ML-r2SCAN+rVV10 predicts that KrF₂(112) [I4/mmm] on CsPbCl₃(100) [Pm3̄m], lattice match 3 has an interfacial dipole of 1.4 eV.
ML-r2SCAN+rVV10 gives RbH(110) [Fm3̄m] on Sr₂HfWO₆(100) [Fm3̄m] an interfacial dipole of -1.9 eV.
ML-r2SCAN+rVV10 predicts that Na₂PtO₂(010) [Immm] on LuNiSb(110) [F4̄3m] has an interfacial dipole of -1.2 eV.
ML-r2SCAN+rVV10 predicts that NdCd(100) [Pm3̄m] on NaHF₂(011̄2) [R3̄m] has an interfacial dipole of 1.4 eV.